Formula & Symmetry & Method & Interband imaginary permittivity ε″ at 5 eV \\
\hline
SnCu2Zn & Cmmm & ML-DFT-r2SCAN & 5.9 \\
Cu5Te4 & I4/m & ML-DFT-r2SCAN & 9 \\
NiPdAg2 & P21/m & ML-DFT-r2SCAN & 4.7 \\
WRu3 & P-6m2 & ML-DFT-r2SCAN & 12 \\
V2Ga2CuRh5Au & Pmn21 & ML-DFT-r2SCAN & 7.7 \\
SrNiSn3Pd & Pmma & ML-DFT-r2SCAN & 6.7 \\
HPtCu6 & P4/mmm & ML-DFT-r2SCAN & 5.5 \\
Sc3PdSb2 & Immm & ML-r²SCAN+rVV10 & 9 \\
TaAlSi & P4/nmm & ML-DFT-r2SCAN & 15 \\
ScMnAu & I4mm & ML-DFT-r2SCAN & 7.7 \\
MgMnO4 & Cmmm & ML-DFT-r2SCAN & 3.5 \\
Ni3As2 & I-4m2 & ML-DFT-r2SCAN & 8.1 \\
BiIn4SnS8 & R3m & ML-r²SCAN+rVV10 & 9 \\
Sr3MgIn3Au4 & Pmm2 & ML-DFT-r2SCAN & 4.3 \\
BaIr4As2 & C2/m & ML-r²SCAN+rVV10 & 8.2 \\
BaAg3Sb & Cmcm & ML-r²SCAN+rVV10 & 5.4 \\